Surrogate-model predictions

estimated hybrid DFT (HSE06) predicts that the tin–yttrium complex (Sn_{La}–Y_{La}) in hexagonal lanthanum(III) oxide (remark: shallow levels aren't counted) has a (3-/1-) defect level above the top of the valence band of 4.83 eV.